CePN3 (#24) / ML-HSE06 hybrid DFT / static relative permittivity: 26
Ga4TiO8 (#12) / ML-r2SCAN meta-GGA / static relative permittivity: 28
NaHI2 (Immm) / ML-r²SCANh / static relative permittivity: 9
Ag2As2O7 (#12) / ML-r²SCAN and HSE06 / static relative permittivity: 10
RaSr3Zr4O12 (#123) / ML-HSE06 hybrid DFT / static relative permittivity: 60
CdCl2·H2O (#33) / ML-r²SCAN+U+rVV10 and HSE06 / static relative permittivity: 7
SrMg2WN4 (#4) / ML-r2SCAN meta-GGA / static relative permittivity: 11
LaGaSe3 (#36) / ML-r²SCAN and r²SCAN+rVV10 / static relative permittivity: 13
Na2InBiSe4 (#82) / ML-r2SCAN meta-GGA / static relative permittivity: 13
Pb2ScWO6 (#14) / ML-r²SCAN+U and HSE06 / static relative permittivity: 69
RbHSO4·H2O (#9) / ML-r2SCAN meta-GGA / static relative permittivity: 5.4
AsSSe2 (#1) / ML-r²SCAN and r²SCAN+rVV10 / static relative permittivity: 7